Every entry in this file is a machine-learned estimate of what the listed functional would return, not a calculated or measured result. Some random noise has been added.

In estimated HSE06, the defect-defect binding energy associated with the Ni interstitial and P on the O sublattice in adjacent positions in the polar orthorhombic HfO2 lattice (remark: all defects neutral) is about 3.9 eV.
Property: neutral-pair binding energy (positive when the pair is more stable than its separate neutral parts); system: Fe at an interstitial site in the first coordination shell of the Cr interstitial in ZnO (P63mc); estimated HSE06 value: 1.49 eV.
We report the estimated HSE06 binding energy (separated minus paired, all defects neutral) for an interstitial Al atom and Cr substituting for Ga on neighbouring sites in InGaAs2 (P-4m2) as about 0.7 eV.
With estimated HSE06, the defect-pair binding energy (all species neutral, positive for attraction) for the first-neighbour pair formed by interstitial Cu and an interstitial Zr atom in zinc-blende ZnTe is about 0.2 eV.
The neutral-pair binding energy for one Sb atom in place of a host O atom paired with a single Cr atom replacing Sn at nearest-neighbour distance in SnO2 (P42/mnm), according to estimated HSE06, is 2.0 eV.
Estimated HSE06 predicts the pairwise binding energy for a pair of adjacent defects in CeO2 (Fm-3m) comprising the Cu-on-Ce substitution and an extra Ag atom between lattice sites (remark: all defects neutral) to be about 4.1 eV.
The table lists the estimated HSE06 binding energy for S substituting for O directly beside an interstitial Na atom in α-quartz SiO2 (remark: all defects neutral) as 0.3 eV.
Applied to a pair of adjacent defects in InGaAs2 (P-4m2) comprising Ta substituting for Ga and the B_In substitutional defect, estimated HSE06 gives the defect binding energy (pair and separate parts all uncharged, positive means bound) as 0.1 eV.
This section concerns Si substituting for O paired with one Ta atom in an interstitial position at nearest-neighbour distance in LaAlO3 (R-3c), whose neutral complex binding energy in estimated HSE06 is 6.3 eV.
Estimated HSE06 predicts the pair stabilization energy (energy saved by combining two neutral defects into a neutral complex) for a complex of the C-on-Te substitution and the B interstitial at nearest-neighbour separation in CdTe (F-43m) to be 4.39 eV.
The estimated HSE06 defect-pair binding energy for the nearest-neighbour pair of vanadium at an interstitial site and a single Se atom replacing As in zinc-blende BAs (remark: all defects neutral) is 0.6 eV.
If estimated HSE06 is used for substitutional Na on the Ga site and the Mo-on-In substitution side by side in InGaAs2 (remark: all defects neutral), the resulting binding energy is 0.82 eV.
Result for an interstitial Nb atom adjacent to Ge substituting for W in bulk 2H-WSe2, estimated HSE06 level, binding energy (cost of moving the two defects far apart, all species neutral): 3.4 eV.
